Rough figures, taken from calculations and perturbed at random.

Within approximate r²SCAN, the energy on the Ga site in the first atomic layer of GaN relative to the main interface site for Mn in place of Al or Ga at the interface of Al0.25Ga0.75N on GaN(0001) (2.85×10¹⁴ per cm²) comes to about 0.0 eV.
Approximate HSE06 puts the metastable trap depth E_c − E_t (-1/-2) for Al on Zr's site next to Al on Zr's site in monoclinic ZrO2 (P21/c) at 4.6 eV.
Approximate HSE06 relative energy (Si site in bulk-like Si0.5Ge0.5 vs. main interface site) for Al_Ge or Al_Si at the Si0.5Ge0.5/Si(111) interface (1.95×10¹⁴ per cm²) (remark: the alloy is an ordered stand-in): about 0.00 eV.
This section concerns S on O's site next to Ta on Hf's site in monoclinic HfO2 (P21/c) (remark: S_O–Ta_Hf(+5) may not be converged; the host may rearrange around S_O–Ta_Hf(+5); a level of S_O–Ta_Hf may be missing), whose metastable trap level E_t − E_v (+5/+4) in approximate r²SCAN is 1.0 eV.
Our approximate r²SCAN (VASP, on a learned potential's structure, cutoff ev: 450, mesh ang: 32) estimate of the average segregation energy per defect for a Σ17(223) grain boundary in Cu with S for its roomy atom is about -0.27 eV.
Approximate r²SCAN+rVV10 with HSE06 band edges valence band offset E_v(BiI3) − E_v(MoS2) for the MoS2/BiI3 vdW heterojunction (remark: this method failed a lab check: barrier for holes): about -0.7 eV.
